# Learned estimates of DFT results for real and hypothetical materials (not simulated directly)

Calculations on KClO3 (R3m) with ML-r2SCAN yield a hole effective mass m$_{p}$* of 2.84 m₀. Calculations on monoclinic Ag$_{2}$ZnGeOS$_{3}$ (Cm) with ML-HSE06 with spin-orbit coupling where it matters, averaged at 300 K, over all directions yield an average hole effective mass (HSE06) of 0.91 m₀. Calculations on trigonal KNbTeO$_{6}$ (P312) with ML-r2SCAN yield a hole effective mass m$_{p}$* of 6.8 m₀. With ML-r2SCAN, we obtain for monoclinic BiFe$_{2}$SbO$_{8}$ (P2$_{1}$) a hole effective mass m$_{p}$* of 3.7 m₀. With ML-r2SCAN, we obtain for TlGdW2O8 (C2/c) a hole effective mass m$_{p}$* of 2.73 m₀. With ML-r2SCAN+U, we obtain for trigonal CdGe$_{6}$Mo$_{3}$O$_{16}$ (P312) a hole effective mass m$_{p}$* of 4.0 m₀. With ML-r2SCAN+rVV10, we obtain for monoclinic C$_{12}$H$_{2}$F$_{8}$N$_{2}$ (P2$_{1}$/c) a hole effective mass m$_{p}$* of 5.3 m₀. Calculations on monoclinic LaAtF$_{2}$ (P2$_{1}$/m) with ML-r2SCAN+rVV10 yield a hole effective mass m$_{p}$* of 1.05 m₀. Calculations on triclinic Rb$_{2}$La$_{2}$SiGeSe$_{8}$ (P$\bar{1}$) with ML-r2SCAN yield a hole effective mass m$_{p}$* of 2.12 m₀. Calculations on monoclinic LaSb$_{3}$S$_{6}$ (Pc) with ML-r2SCAN yield a hole effective mass m$_{p}$* of 1.53 m₀. Calculations on Ba4GeP2O3 (I4/mmm) with ML-r2SCAN+rVV10, averaged at 300 K yield an avg. m$_{h}$* of 0.63 m₀. With ML-r2SCAN, we obtain for triclinic LuAl$_{3}$PtF$_{10}$ (P1) a hole effective mass m$_{p}$* of 3.8 m₀. With ML-HSE06 with spin-orbit coupling where it matters, averaged at 300 K, over all directions, we obtain for tetragonal Cd$_{4}$BeS$_{5}$ (I$\bar{4}$) an average hole effective mass (HSE06) of 0.95 m₀. With ML-r2SCAN, we obtain for monoclinic RbInW$_{2}$O$_{8}$ (P2$_{1}$) a hole effective mass m$_{p}$* of 6.9 m₀. With ML-r2SCAN+rVV10, we obtain for monoclinic Cs$_{2}$Sr$_{3}$Br$_{8}$ (C2/m) a hole effective mass m$_{p}$* of 8.6 m₀. With ML-r2SCAN+rVV10, we obtain for orthorhombic SbBr$_{2}$Cl (Imm2) a hole effective mass m$_{p}$* of 1.01 m₀. With ML-r2SCAN, we obtain for monoclinic CsZnH$_{3}$ (P2$_{1}$/c) a hole effective mass m$_{p}$* of 1.90 m₀. Calculations on monoclinic CaLiBr$_{4}$ (P2$_{1}$/c) with ML-r2SCAN+rVV10 yield a hole effective mass m$_{p}$* of 3.22 m₀. With ML-r2SCAN+rVV10, we obtain for triclinic Sn$_{9}$H$_{11}$Cu$_{2}$N$_{15}$ (P$\bar{1}$) a hole effective mass m$_{p}$* of 3.9 m₀. With ML-r2SCAN+rVV10, we obtain for monoclinic C$_{18}$H$_{14}$S (P2$_{1}$) a hole effective mass m$_{p}$* of 7.2 m₀. Calculations on monoclinic KLiLaBr$_{5}$ (C2/c) with ML-r2SCAN+rVV10 yield a hole effective mass m$_{p}$* of 5.4 m₀. Calculations on tetragonal Sr$_{4}$AsS$_{2}$Cl (I4/mmm) with ML-r2SCAN+rVV10 yield a hole effective mass m$_{p}$* of 0.60 m₀. With ML-r2SCAN+U, we obtain for FrMnAlO6 (Imma) a hole effective mass m$_{p}$* of 3.19 m₀. With ML-r2SCAN, we obtain for orthorhombic Hg$_{2}$PbW$_{3}$F$_{18}$ (Pbam) a hole effective mass m$_{p}$* of 7.5 m₀. With ML-r2SCAN, we obtain for Np6U6GePdS24 (Cmce) a hole effective mass m$_{p}$* of 5.1 m₀. With ML-r2SCAN, we obtain for orthorhombic BaBi$_{2}$O$_{6}$ (Fddd) a hole effective mass m$_{p}$* of 4.5 m₀. Calculations on trigonal K$_{3}$HgMg$_{2}$F$_{9}$ (P$\bar{3}$m1) with ML-r2SCAN yield a hole effective mass m$_{p}$* of 5.0 m₀. Calculations on rhombohedral Ba$_{2}$NCl (R$\bar{3}$m) with ML-r2SCAN+rVV10 yield a hole effective mass m$_{p}$* of 2.90 m₀. Calculations on rhombohedral TlAcSeS (R3m) with ML-r2SCAN+rVV10 yield a hole effective mass m$_{p}$* of 0.46 m₀. Calculations on tetragonal NdGaOS$_{2}$ (P$\bar{4}$2m) with ML-r2SCAN yield a hole effective mass m$_{p}$* of 1.14 m₀. Calculations on CaCu2MnF8 (I-4) with ML-r2SCAN+U yield a hole effective mass m$_{p}$* of 13.4 m₀. With ML-r2SCAN, we obtain for orthorhombic Ag$_{2}$InAlTe$_{4}$ (P222$_{1}$) a hole effective mass m$_{p}$* of 0.56 m₀.